Neural-network predictions for known or invented materials

Crystal  Space group  System  Functional  Remark  Result
monolayer MoSi2N4 on As(01-12)  -  -  ML-r2SCAN+rVV10 with HSE06 band edges  this method failed a lab check  barrier height Φ_Bn 0.78 eV
BaBeF4  Pnma  -  ML-DFT-r2SCAN  -  ε_s 9.1
tetragonal SrPbIn2Sn8N14  P-4, tetragonal  -  ML-DFT-r2SCAN  -  ion-clamped dielectric constant (r²SCAN) 8.01
monoclinic AlTiSe3  P21/m, monoclinic  -  ML-DFT-r2SCAN  -  hole effective mass 2.78 mₑ
film of IrLu on a-ZrO2  -  -  ML-DFT-r2SCAN  a learned potential made the glass; this method failed a lab check  Φ_m,eff 3.69 eV
rhombohedral Sr3InRhO6  R-3c, rhombohedral  Zn interstitial, at the chemical potential limit most favorable to the defect  ML-r2SCAN with HSE06 band edges  further charges may be stable  formation energy ΔE_f with the Fermi level at the center of the bandgap 3.38 eV
Sr3Ga3SbSi2O14  P321  Al on Sb's site  ML-DFT-HSE06  further charges may be stable  acceptor ionization energy (0/-1) 1.30 eV
Tl2SrTe2  P-3m1  Te on Tl's site  ML-DFT-HSE06  further charges may be stable  transition level ε(+1/0) measured from the VBM 0.28 eV
amorphous Ge22S78  -  -  ML-r2SCAN with HSE06's shift  a learned potential made the glass; this method failed a lab check  predicted E_g (Tauc) 2.43 eV
orthorhombic VBi2O5  Pnma, orthorhombic  calculated at 300 K  ML-r2SCAN+U  -  κ_lat without phonon-isotope scattering 1.91 W/mK
Y2MgO4  Fd-3m  (331) surface  ML-DFT-r2SCAN  -  VBM depth below vacuum 4.62 eV
ScNiSi/Ge (110) stack  -  -  ML-DFT-r2SCAN  -  interface energy E_int 0.52 J m⁻²